Estimates from a network trained on simulations for real and hypothetical materials (not first-principles results)

Task: estimate the ML-r2SCAN with HSE06's shift result for amorphous La51Pb49 oxynitride with 30% N (remark: a learned potential made the glass; this method failed a lab check).
Answer: predicted optical gap E_opt from Tauc extrapolation 2.5 eV

Q: What does ML-r2SCAN with HSE06's shift give for a-Si-Ba-O-N (cation ratio Si:Ba = 64:36, N/(N+O) = 0.1) (remark: a learned potential made the glass; this method failed a lab check)?
A: The predicted optical gap E_opt from Tauc extrapolation is 5.5 eV.

Task: estimate the ML-r2SCAN with HSE06's shift result for amorphous Y58Al42 oxide (remark: a learned potential made the glass; this method failed a lab check).
Answer: predicted optical gap E_opt from Tauc extrapolation 5.6 eV

Task: estimate the ML-r2SCAN with HSE06's shift result for a-Si0.3Hf0.27Zr0.23Nb0.2Ox (remark: a learned potential made the glass; this method failed a lab check).
Answer: predicted optical gap E_opt from Tauc extrapolation 4.6 eV

Task: estimate the ML-r2SCAN with HSE06's shift result for amorphous Sb41Ge26Se33 (remark: a learned potential made the glass; this method failed a lab check).
Answer: predicted optical gap E_opt from Tauc extrapolation 0.4 eV

Q: What does ML-r2SCAN with HSE06's shift give for amorphous Fe47Ti42Hf11 oxide (remark: a learned potential made the glass; this method failed a lab check)?
A: The predicted optical gap E_opt from Tauc extrapolation is 4.0 eV.

Task: estimate the ML-r2SCAN with HSE06's shift result for amorphous Ga17Ge13As70 (remark: a learned potential made the glass; this method failed a lab check).
Answer: predicted optical gap E_opt from Tauc extrapolation 1.0 eV

Task: estimate the ML-r2SCAN with HSE06's shift result for amorphous N51Si37Mg12 oxide (remark: a learned potential made the glass; this method failed a lab check).
Answer: predicted optical gap E_opt from Tauc extrapolation 4.8 eV

Q: What does ML-r2SCAN with HSE06's shift give for a-Ge–Si–Sb–Se (37 at.% Ge, 21 at.% Si, 8 at.% Sb and 34 at.% Se) (remark: a learned potential made the glass; this method failed a lab check)?
A: The predicted optical gap E_opt from Tauc extrapolation is 0.8 eV.

Task: estimate the ML-r2SCAN with HSE06's shift result for amorphous La96Si4 oxynitride with 67% N (remark: a learned potential made the glass; this method failed a lab check).
Answer: predicted optical gap E_opt from Tauc extrapolation 2.5 eV

Task: estimate the ML-r2SCAN with HSE06's shift result for a-Ta0.62Al0.26Zr0.12Ox (remark: a learned potential made the glass; this method failed a lab check).
Answer: predicted optical gap E_opt from Tauc extrapolation 4.8 eV

Q: What does ML-r2SCAN with HSE06's shift give for amorphous Ta61Hf24Sc15 oxide (remark: a learned potential made the glass; this method failed a lab check)?
A: The predicted optical gap E_opt from Tauc extrapolation is 4.8 eV.